Estimates, from a fitted model

Columns: ML-estimated bandgap [eV]; ML-estimated Debye θ [kelvin]; ML-estimated thermal conductivity λ [W m⁻¹ K⁻¹]; ML-estimated bulk modulus B [GPa]; ML-estimated formation enthalpy [eV/atom]
Sc0.05Fe0.95SiP3O11 is 3.5, 550, 3.9, 57, -2.48
Nd₀.₁Ce₀.₉N is 1.0, 380, 5.1, 138, -1.74
Nd₅Zn₄.₄₃₁Co₁.₈₉₉S₇O₄ is 1.5, 300, 1.5, 85, -2.01
KScBr₄ is 3.9, 150, 1.0, 14.0, -1.99
InP₀.₉₁Sb₀.₀₉ is 1.1, 290, 15, 66, -0.32
CaCuSb2O7 is 2.7, 480, 3.6, 133, -1.87
Ca₃Nd₄PtO₁₁ is 2.7, 400, 1.7, 134, -3.16
K₀.₂Na₀.₈Ag₃S₂ is 1.4, 190, 0.38, 45.7, -0.45
Yb₂Cd₀.₈Sr₀.₂Se₄ is 1.8, 190, 1.4, 60, -1.65
AgHg₂P₀.₉As₀.₁Se₄ (space group I4̄2m) is 1.5, 150, 0.32, 39.6, -0.19
Sb2O1.7Se1.3 is 1.6, 210, 1.4, 36.1, -0.90
Sc₂Te₂S is 0.8, 260, 2.0, 46.7, -1.65
Lu₀.₃Tm₀.₇VO₄ is 3.6, 410, 6.2, 141, -3.16
Mg₂ZnCd₂Te₅ is 2.3, 180, 1.7, 40.5, -0.72
GeSe₄ is 1.8, 160, 1.5, 15.3, -0.17
BGaP₄In₂ is 1.8, 380, 6.8, 88, -0.28
Al₃.₇₆In₀.₂₄SnS₇ is 3.2, 290, 1.2, 32.1, -1.15
Ca₂Cu₀.₁Fe₀.₉O₃Br is 2.1, 350, 4.4, 74, -2.58
Cu₂Zn₀.₃Hg₀.₇SnS₄ is 1.0, 260, 1.7, 68, -0.44
Ag₂Ho₂SnS₆ is 1.9, 240, 0.8, 64, -1.24
Cs(TmS₂)₂ is 2.6, 240, 1.4, 51, -2.14
Sc₂Ta₀.₃P₂.₇N₇ is 3.5, 690, 9, 169, -1.19
Te4GeCuIn is 0.75, 190, 1.7, 31.9, -0.25
Gd₂Ti₀.₉₂Cs₀.₀₈ZnO₆ is 3.7, 430, 2.0, 159, -3.27